# Output of a DFT surrogate

ML-r²SCAN gives the (110) surface of ZnTiN2 in Pna21 an ionization potential (IP) of 4.72 eV.
ML-r²SCAN gives Mo3B2 in P4/mbm a bulk elastic modulus of 313 GPa.
ML-r²SCAN+rVV10 gives MgBe₁₂C₅N₂ in R-3m, No. 166 a m_h of 0.64 mₑ.
ML-r²SCAN gives Zr₂Au intermetallic in C2/m, No. 12 a formation energy from the elements of -0.42 eV/atom.
ML-HSE06+D3 predicts that Ca₂Ga₄S₉ (calcium gallium sulfide) in P2₁/m, No. 11 has a predicted VBM–CBM gap of 3.01 eV.
ML-r²SCAN with HSE06's shift gives amorphous Hf63Si37 oxynitride with 50% N (remark: a learned potential made the glass; this method failed a lab check) a predicted Tauc bandgap E_g of 3.67 eV.
ML-r²SCAN gives K7H5O in Cmcm a m_h of 8.4 mₑ.
ML-r²SCAN predicts that SiAs2Se4 in Pccm has a predicted VBM–CBM gap of 0.67 eV.
ML-r²SCAN+rVV10 gives the (11-1) face of Sc₅Te₇ (scandium telluride) in P-1, No. 2 a surface energy γ of 0.50 J/m2.
ML-HSE06 with spin–orbit coupling predicts that the GaP₀.₃₁₂₅Sb₀.₆₈₇₅/In₀.₂₅Al₀.₇₅As₀.₁₈₇₅Sb₀.₈₁₂₅ heterojunction, coherently strained to (001)-oriented InAs₀.₀₆₂₅P₀.₉₃₇₅ (remark: this method failed a lab check) has a conduction-band edge of In₀.₂₅Al₀.₇₅As₀.₁₈₇₅Sb₀.₈₁₂₅ above that of GaP₀.₃₁₂₅Sb₀.₆₈₇₅ of 0.19 eV.
ML-r²SCAN+rVV10 with HSE06 band edges gives As(01-12)/monolayer SnS₂ (remark: this method failed a lab check) an n-type SBH of 0.22 eV.
ML-r²SCAN with hybrid band edges gives the amorphous Y₀.₆Mg₀.₄O₀.₇₉N₀.₃₄/GaN heterojunction (remark: a learned potential made the glass; this method failed a lab check) a conduction-band offset ΔE_c (Y₀.₆Mg₀.₄O₀.₇₉N₀.₃₄ relative to GaN) of 0.65 eV.
ML-HSE06 with spin–orbit coupling predicts that ZnTe/In0.125Al0.875As on GaAs(001) (remark: this method failed a lab check) has a conduction-band edge of In₀.₁₂₅Al₀.₈₇₅As above that of ZnTe of -0.43 eV.
ML-r²SCAN+U gives CrSnF₇ (chromium tin fluoride) in Imma, No. 74 a bulk elastic modulus of 31.6 GPa.
ML-r²SCAN+rVV10 predicts that TlAgHfTe₃ (thallium silver hafnium telluride) in Pnma, No. 62 has an isotope-pure κ_ph at room temperature, averaged over directions (BTE, r2SCAN) of 0.50 W/mK.
ML-r²SCAN+rVV10 predicts that Fm-3m PbS(100) on P42/nmc Nb4O5(100) (remark: this method failed a lab check) has a work of interfacial separation of 2.19 J/m2.
ML-r²SCAN gives Co₈TcSi (cobalt technetium silicide) in P4/nmm, No. 129 a bulk elastic modulus of 214 GPa.
ML-r²SCAN+rVV10 gives Zn(10-10)/monolayer GaTe a work of separation without relaxation of 0.32 J/m2.
ML-r²SCAN+rVV10 with HSE06 band edges gives a CsCl-type TbMg(100)/cubic LaP(100) Schottky contact (remark: this method failed a lab check; 4f levels left out) an n-type SBH of -0.48 eV.
ML-r²SCAN+rVV10 with HSE06 band edges gives Fm-3m LaS(100) on P63mc BeO(11-20) (remark: this method failed a lab check) an n-type SBH of 3.35 eV.
ML-r²SCAN gives Sc₃Mn₂PtGe₃ (scandium manganese platinum germanide) in Amm2, No. 38 a formation energy from the elements of -0.86 eV/atom.
ML-r²SCAN gives Si₃Sb₄MoRu₂W in Cm, No. 8 a predicted VBM–CBM gap of 0.00 eV.
ML-r²SCAN gives LuNi₄Cu intermetallic in F-43m, No. 216 a rigidity modulus of 75 GPa.
ML-r²SCAN gives a neutral N vacancy in Gd4N2Se3 in C2/m (N-rich) an energy of formation of 3.45 eV.